1. Eu<sub>3</sub>Cu<sub>2</sub>Sn<sub>4</sub> (space group No. 12), (40-1) surface: ML-r²SCAN WF 3.62 eV
2. Sc7Se (space group P2/m), (001) surface: ML-r²SCAN WF 3.40 eV
3. Ba<sub>5</sub>Zn<sub>2</sub>In (space group No. 140), (001) surface: ML-r²SCAN WF 2.77 eV
4. Li<sub>2</sub>CoSn<sub>5</sub> (space group No. 5), (010) surface: ML-r²SCAN WF 3.96 eV